junction between NaTaO3 and CaTiO3, pseudomorphic on PbSnO3(001) / an ML model of a dielectric-dependent hybrid+SOC (remark: this method failed a lab check) / conduction-band edge of CaTiO3 above that of NaTaO3 -0.23 eV
junction between K0.5Ag0.5Ta0.5Nb0.5O3 and KxNa1−xNbO3 (x = 0.5), pseudomorphic on AgNbO3(001) / an ML model of a dielectric-dependent hybrid+SOC (remark: this method failed a lab check) / conduction-band edge of K0.5Na0.5NbO3 above that of K0.5Ag0.5Ta0.5Nb0.5O3 -0.25 eV